At the ML-HSE06 + SOC level, the In₀.₀₆₂₅Al₀.₉₃₇₅As₀.₅P₀.₅–AlₓGa₁₋ₓAs (x = 0.1875) heterointerface, pseudomorphic on GaAs(001) shows a predicted first layer's gap of 1.95 eV. At the ML-HSE06 + SOC level, the GaSb–In₀.₃₇₅Al₀.₆₂₅P₀.₂₅Sb₀.₇₅ heterointerface, pseudomorphic on InAs₀.₆₈₇₅Sb₀.₃₁₂₅(001) shows a predicted first layer's gap of 0.372 eV. According to ML-HSE06 + SOC, In0.625Al0.375As0.9375P0.0625/GaAs0.375Sb0.625 on InP(110) has a predicted first layer's gap of 1.22 eV. According to ML-HSE06 + SOC, the MgSe₁₋ₓTeₓ (x = 0.125)–InAs₁₋ₓPₓ (x = 0.375) heterointerface, pseudomorphic on GaAs(001) has a predicted first layer's gap of 2.67 eV. According to ML-HSE06 + SOC, the CdₓZn₁₋ₓS (x = 0.1875)–InₓGa₁₋ₓP (x = 0.5) heterointerface, pseudomorphic on GaAs(001) has a predicted first layer's gap of 2.64 eV. At the ML-HSE06 + SOC level, the AlAs₁₋ₓPₓ (x = 0.1875)–Al₀.₂₅Ga₀.₇₅As₀.₇₅Sb₀.₂₅ heterointerface, pseudomorphic on InP(001) shows a predicted first layer's gap of 1.59 eV. At the ML-HSE06 + SOC level, GaAs0.8125P0.1875/GaAs0.5625Sb0.4375 on GaAs(001) shows a predicted first layer's gap of 1.45 eV. According to ML-HSE06 + SOC, the In₀.₆₂₅Ga₀.₃₇₅As₀.₃₇₅P₀.₆₂₅–GaAs₁₋ₓPₓ (x = 0.1875) heterointerface, pseudomorphic on In₀.₀₄₆Al₀.₉₅₄Sb(110) has a predicted first layer's gap of 0.291 eV. According to ML-HSE06 + SOC, Si0.71875Ge0.28125/Ge on Ge(110) has a predicted first layer's gap of 0.85 eV. At the ML-HSE06 + SOC level, Al0.1875Ga0.8125N/In0.25Al0.75N on Mg0.125Zn0.875O(10−10) shows a predicted first layer's gap of 3.22 eV. At the ML-HSE06 + SOC level, the Si₁₋ₓGeₓ (x = 0.78125)–Si₁₋ₓGeₓ (x = 0.59375) heterointerface, pseudomorphic on Si₀.₇₅Ge₀.₂₅(110) shows a predicted first layer's gap of 0.62 eV. According to ML-HSE06 + SOC, the AlₓGa₁₋ₓAs (x = 0.5625)–AlSb₁₋ₓNₓ (x = 0.5625) heterointerface, pseudomorphic on In₀.₂₅Ga₀.₇₅As(001) has a predicted first layer's gap of 1.77 eV. At the ML-HSE06 + SOC level, In0.125Ga0.875As/Si0.125Ge0.875 on GaAs(001) shows a predicted first layer's gap of 1.07 eV. At the ML-HSE06 + SOC level, the CdTe–In₀.₃₇₅Ga₀.₆₂₅As₀.₃₁₂₅P₀.₆₈₇₅ heterointerface, pseudomorphic on GaAs(110) shows a predicted first layer's gap of 0.462 eV. At the ML-HSE06 + SOC level, the Al₀.₃₇₅Ga₀.₆₂₅As₀.₀₆₂₅Sb₀.₉₃₇₅–InₓAl₁₋ₓAs (x = 0.75) heterointerface, pseudomorphic on InP(110) shows a predicted first layer's gap of 0.76 eV. According to ML-HSE06 + SOC, AlP0.25Sb0.75/GaSb on InAs(110) has a predicted first layer's gap of 1.34 eV. According to ML-HSE06 + SOC, the In₀.₅Ga₀.₅P₀.₉₃₇₅Sb₀.₀₆₂₅–InₓGa₁₋ₓAs (x = 0.3125) heterointerface, pseudomorphic on GaAs(001) has a predicted first layer's gap of 1.64 eV. According to ML-HSE06 + SOC, the AlₓGa₁₋ₓAs (x = 0.125)–Si₀.₂₈₁₂₅Ge₀.₅₉₃₇₅Sn₀.₁₂₅ heterointerface, pseudomorphic on In₀.₁₂₅Ga₀.₈₇₅As(110) has a predicted first layer's gap of 1.28 eV. At the ML-HSE06 + SOC level, the GaSb–CdS₁₋ₓSeₓ (x = 0.9375) heterointerface, pseudomorphic on Al₀.₀₆₂₅Ga₀.₉₃₇₅Sb(110) shows a predicted first layer's gap of 0.59 eV. At the ML-HSE06 + SOC level, the In₀.₁₈₇₅Al₀.₁₂₅Ga₀.₆₈₇₅As–GaAs heterointerface, pseudomorphic on In₀.₃₇₅Ga₀.₆₂₅As(001) shows a predicted first layer's gap of 1.00 eV. At the ML-HSE06 + SOC level, the InₓGa₁₋ₓAs (x = 0.1875)–AlAs heterointerface, pseudomorphic on GaAs₀.₅₅P₀.₄₅(110) shows a predicted first layer's gap of 1.08 eV. At the ML-HSE06 + SOC level, the In₀.₁₈₇₅Al₀.₇₅Ga₀.₀₆₂₅As–In₀.₃₇₅Ga₀.₆₂₅As₀.₉₃₇₅P₀.₀₆₂₅ heterointerface, pseudomorphic on GaAs(110) shows a predicted first layer's gap of 1.74 eV. At the ML-HSE06 + SOC level, the In₀.₈₁₂₅Ga₀.₁₈₇₅As₀.₅₆₂₅P₀.₄₃₇₅–InₓAl₁₋ₓP (x = 0.625) heterointerface, pseudomorphic on InP(001) shows a predicted first layer's gap of 0.85 eV. According to ML-HSE06 + SOC, the ZnₓCd₁₋ₓSe (x = 0.3125)–GaAs₁₋ₓPₓ (x = 0.1875) heterointerface, pseudomorphic on InP(001) has a predicted first layer's gap of 1.54 eV.